Estimates for ideal, clean interfaces

Calculations on Er(10-11)/GdVO₄(100) with ML-predicted r2SCAN+rVV10 (remark: this method failed a lab check: work of separation) yield a work of separation (WoS) of 2.61 J/m2.

With ML-predicted r2SCAN+rVV10, we obtain for LuMg(100)/LaRh₂(110) a work of separation (WoS) of 4 J/m2.

Calculations on Si(110)/CaGeN₂(110) with ML-predicted r2SCAN+rVV10 yield a work of separation (WoS) of 1.99 J/m2.

Calculations on ZrRh₃(111)/WN(10-10) with ML-predicted r2SCAN+rVV10 yield a work of separation (WoS) of 3 J/m2.

With ML-predicted r2SCAN+rVV10, we obtain for Ba₄Sb₂O(001)/ScAlO₃(100) a work of separation (WoS) of 0.68 J/m2.

Calculations on YPd₃(110)/Ba₃As₁₄(010) with ML-predicted r2SCAN+rVV10 (remark: this method failed a lab check: work of separation) yield a work of separation (WoS) of 1.82 J/m2.

Calculations on HfB₂(11-20)/Sr(0001) with ML-predicted r2SCAN+rVV10 yield a work of separation (WoS) of 2.18 J/m2.

With ML-predicted r2SCAN+rVV10, we obtain for LaPd₃(111)/SrMg(111) a work of separation (WoS) of 2.35 J/m2.

With ML-predicted r2SCAN+rVV10, we obtain for Ta₂C(01-11)/Tm₂O₂S(0001) (remark: this method failed a lab check: work of separation) a work of separation (WoS) of 2.21 J/m2.

With ML-predicted r2SCAN+rVV10, we obtain for TiSi₂(111) (Fddd)/Sn(110) a work of separation (WoS) of 1.41 J/m2.

With ML-predicted r2SCAN+rVV10, we obtain for a V(110)/BaO-terminated BaTiO₃(001) stack (remark: this method failed a lab check: a work of adhesion's change between two substrates) an interfacial cleavage energy of 1.23 J/m2.

Calculations on P63/mmc CuS(0001) on P63mc ZnO(0001)B with ML-predicted r2SCAN+rVV10 (remark: this method failed a lab check: work of separation) yield a work of separation (WoS) of 1.44 J/m2.

With ML-predicted r2SCAN+rVV10, we obtain for YMg(100)/MgAg(110) a work of separation (WoS) of 1.93 J/m2.

With ML-predicted r2SCAN+rVV10, we obtain for Pm-3m MgPd(110) on R-3m Sr2NI(10-14) (remark: this method failed a lab check: work of separation) a work of separation (WoS) of 0.95 J/m2.

Calculations on ScPdSb(100)/cubic CdSe(110) with ML-predicted r2SCAN+rVV10 yield a work of separation (WoS) of 0.9 J/m2.

Calculations on AuSn(0001)/Na₂Se(111) with ML-predicted r2SCAN+rVV10 (remark: this method failed a lab check: work of separation) yield a work of separation (WoS) of 0.86 J/m2.